Surrogate-model predictions

Q: What does ML-estimated r2SCAN+rVV10 give for Fm-3m LaSe(100) on Pnma MoO3(100) (remark: this method failed a lab check: work of separation)?
A: The work of separation is 2.7 J/m².

Q: What does ML-estimated r2SCAN+rVV10 give for Im-3m K(110) on I4/mcm W2B(101)?
A: The work of separation is 1.18 J/m².

Task: estimate the ML-estimated r2SCAN+rVV10 result for P63/mmc Hf(0001) on Im-3m W(110).
Answer: work of separation 5.04 J/m²

Q: What does ML-estimated r2SCAN+rVV10 give for C2/m Ta2Te3(20-1) on Pmn21 Ag3AsS4(010) (remark: this method failed a lab check: work of separation)?
A: The work of separation is 0.29 J/m².

Task: estimate the ML-estimated r2SCAN+rVV10 result for GeO2(110) (P4_2/mnm) on a HgCdO2(11-1) (C2/m) substrate.
Answer: work of separation 1.2 J/m²

Q: What does ML-estimated r2SCAN+rVV10 give for ZnSe2(100) (Pa-3) on a BP(100) (F-43m) substrate?
A: The work of separation is 2.54 J/m².

Q: What does ML-estimated r2SCAN+rVV10 give for I4/mcm Nb5Ge3(211) on Cmcm SrSn(010)?
A: The work of separation is 1.22 J/m².

Q: What does ML-estimated r2SCAN+rVV10 give for C(110) (Fd-3m) on a ZrSe3(001) (P2_1/m) substrate?
A: The work of separation is 0.41 J/m².

Q: What does ML-estimated r2SCAN+rVV10 give for ScPt(110) (Pm-3m) on a BaS(100) (Fm-3m) substrate (remark: this method failed a lab check: work of separation)?
A: The work of separation is 0.81 J/m².

Q: What does ML-estimated r2SCAN+rVV10 give for HoRh(110) (Pm-3m) on a PtGe2(110) (Pnnm) substrate?
A: The work of separation is 2.74 J/m².

Task: estimate the ML-estimated r2SCAN+rVV10 result for Mo(100) (Im-3m) on a Mo3Ga(100) (Pm-3n) substrate.
Answer: work of separation 5.1 J/m²

Q: What does ML-estimated r2SCAN+rVV10 give for NbN(10-10) (P-6m2) on a Co3O4(100) (Fd-3m) substrate (remark: this method failed a lab check: work of separation)?
A: The work of separation is 2.84 J/m².